Machine-learning estimates, not calculations

crystal & space group & system & functional & remark & result \\
\hline
CdTe & F-43m & Ti migration by the interstitial mechanism, zinc-blende, charge +4 & ML-DFT (r2SCAN) & - & migration barrier 1.33 eV \\
monoclinic hafnium dioxide & - & Li$_\text{i}$–F$_\text{O}$ complex & ML-estimated hybrid DFT (HSE06) & shallow levels aren't counted & (0/2-) defect level above the top of the valence band 5.61 eV \\
diamond-cubic germanium & No. 227 & Pt$_\text{Ge}$–Bi$_\text{Ge}$ complex & estimated hybrid DFT (HSE06) & - & binding energy of the complex for Bi$_\text{Ge}^{•}$ + Pt$_\text{Ge}$′′ -> (Bi$_\text{Ge}$–Pt$_\text{Ge}$)′ (positive if bound) 0.74 eV \\
rock-salt magnesia & - & interstitial Pt diffusion, neutral & ML-estimated hybrid DFT (HSE06) & - & migration barrier 0.87 eV \\
zinc-blende gallium(III) arsenide & No. 216 & H$_\text{i}$–H$_\text{i}$ complex & estimated hybrid DFT (HSE06) & - & binding energy of the complex for E$_F$ = E$_v$ + E$_g$/2 (positive if bound) 1.43 eV \\
orthorhombic disilicon dinitride oxide & - & interstitial Ru diffusion, +1 charge state & ML-predicted DFT (r2SCAN) & - & migration barrier 0.69 eV \\
baddeleyite (zirconium oxide) & - & Al$_\text{Zr}$–Ag$_\text{Zr}$ complex & surrogate hybrid DFT (HSE06) & shallow levels aren't counted & (-/2-) defect level above the top of the valence band 1.25 eV \\
molybdenite (molybdenum(IV) sulfide) & No. 194 & Ga$_\text{Mo}$–As$_\text{Mo}$ complex & ML-hybrid DFT (HSE06) & shallow levels aren't counted & (-/2-) defect level above the top of the valence band 0.65 eV \\
wurtzite aluminum nitride & - & Sc$_\text{Al}$–As$_\text{N}$ complex & ML-estimated hybrid DFT (HSE06) & shallow levels aren't counted & (4+/3+) defect level above the top of the valence band 0.08 eV \\
4H-SiC & P63mc & S on Si's site next to interstitial N & surrogate hybrid DFT (HSE06) & - & binding energy of the complex for neutral pair from neutral constituents (positive if bound) 2.15 eV \\
zinc-blende boron arsenide & - & interstitial Hf diffusion, +1 charge state & surrogate hybrid DFT (HSE06) & - & migration barrier 2.82 eV \\
α-quartz GeO2 & P3121 & S on O's site next to Y on Ge's site & ML-hybrid DFT (HSE06) & - & binding energy of the complex for S$_\text{O}^{•}$ + Y$_\text{Ge}^{×}$ -> (S$_\text{O}$–Y$_\text{Ge}$)$^{•}$ (positive if bound) 2.37 eV \\
alpha-Al2O3 & R-3c & Fe on Al's site next to interstitial C & ML-hybrid DFT (HSE06) & shallow levels aren't counted & (2-/3-) defect level above the top of the valence band 6.07 eV \\
C (carbon) & No. 227 & N$_\text{i}$–C$_\text{i}$ complex & ML-predicted hybrid DFT (HSE06) & - & binding energy of the complex for p-type limit, E$_F$ = E$_v$ (positive if bound) 3.96 eV \\
zinc-blende indium(III) phosphide & - & interstitial S diffusion, -2 charge state & ML-estimated DFT (r2SCAN) & - & migration barrier 1.14 eV \\
HfSiO4 & I41/amd & As migration by the vacancy mechanism, zircon-type, on O's site, paired with a vacancy of O, charge +1 & surrogate DFT (r2SCAN) & - & migration barrier 2.85 eV \\